Surrogate-model predictions

When the Cl_C–Te_Si pair in 4H-carborundum (P63mc, hexagonal) is calculated with surrogate hybrid DFT (HSE06) (remark: shallow levels aren't counted), the transition level above valence band (+3/+2) is 1.46 eV.
When the Mg_Ge–K_i pair in rutile germanium(IV) oxide is calculated with ML-predicted hybrid DFT (HSE06) (remark: shallow levels aren't counted), the transition level above valence band (0/-1) is 0.81 eV.
We ran estimated hybrid DFT (HSE06) on the Al_C–Cl_C pair in carbon (Fd-3m, cubic) (remark: shallow levels aren't counted) and found that its transition level above valence band (0/-1) is 4.49 eV.
We ran surrogate hybrid DFT (HSE06) on Mg on Si's site next to a vacancy of Zr in ZrSiO4 (I41/amd) (remark: shallow levels aren't counted) and found that its transition level above valence band (-4/-6) is 3.03 eV.
When the Al_Hf–N_i pair in monoclinic hafnium(IV) oxide (P21/c, monoclinic) is calculated with ML-hybrid DFT (HSE06) (remark: shallow levels aren't counted), the transition level above valence band (+4/+2) is 0.43 eV.
When the Sb_Zn–F_i pair in indium gallium zinc oxide (P2/m, monoclinic) (alloy with ordered site occupancy) is calculated with estimated hybrid DFT (HSE06) (remark: shallow levels aren't counted), the transition level above valence band (+1/0) is 2.38 eV.
When the La_Zn–Sn_Zn pair in zinc monoxide is calculated with ML-hybrid DFT (HSE06) (remark: shallow levels aren't counted), the transition level above valence band (+2/+1) is 2.06 eV.
When the Ca_Sn–Te_O pair in tetragonal rutile tin(IV) oxide is calculated with ML-predicted hybrid DFT (HSE06) (remark: shallow levels aren't counted), the transition level above valence band (0/-1) is 2.16 eV.
We ran ML-predicted hybrid DFT (HSE06) on the Ga_Si–Sr_Si pair in quartz (silicon(IV) oxide) (P3221, trigonal) (remark: shallow levels aren't counted) and found that its transition level above valence band (-1/-2) is 3.62 eV.
We ran ML-predicted hybrid DFT (HSE06) on the S_N–W_Al pair in aluminium nitride (remark: shallow levels aren't counted) and found that its transition level above valence band (-1/-2) is 5.41 eV.
When O on N's site next to Y on Si's site in β-Si3N4 (P63/m) is calculated with ML-predicted hybrid DFT (HSE06) (remark: shallow levels aren't counted), the transition level above valence band (-2/-4) is 5.67 eV.
We ran estimated hybrid DFT (HSE06) on the C_O–N_i pair in baddeleyite (zirconium(IV) oxide) (remark: shallow levels aren't counted) and found that its transition level above valence band (-1/-3) is 4.03 eV.
We ran surrogate hybrid DFT (HSE06) on the Sc_Al–F_i pair in sapphire (aluminum(III) oxide) (remark: shallow levels aren't counted) and found that its transition level above valence band (0/-1) is 1.82 eV.
When Mo on Ga's site next to interstitial O in β-Ga2O3 (C2/m) is calculated with estimated hybrid DFT (HSE06) (remark: shallow levels aren't counted), the transition level above valence band (+1/0) is 2.63 eV.
We ran ML-predicted hybrid DFT (HSE06) on the Fe_Sn–Ga_Sn pair in α-tin(II) oxide (P4/nmm, tetragonal) (remark: shallow levels aren't counted) and found that its transition level above valence band (+1/0) is 0.18 eV.
We ran ML-hybrid DFT (HSE06) on Ag on Si's site next to interstitial Cl in diamond cubic Si (Fd-3m) (remark: shallow levels aren't counted) and found that its transition level above valence band (+1/0) is 0.38 eV.
When the Co_i–H_i pair in boron nitride (F-43m, cubic) is calculated with surrogate hybrid DFT (HSE06) (remark: shallow levels aren't counted), the transition level above valence band (+1/0) is 3.26 eV.
We ran ML-predicted hybrid DFT (HSE06) on the Fe_Zr–W_Hf pair in hafnium zirconate (Pc, monoclinic) (alloy with ordered site occupancy) (remark: shallow levels aren't counted) and found that its transition level above valence band (-3/-4) is 5.18 eV.
When the Cl_O–Be_i pair in A-lanthanum sesquioxide is calculated with ML-estimated hybrid DFT (HSE06) (remark: shallow levels aren't counted), the transition level above valence band (+1/0) is 4.9 eV.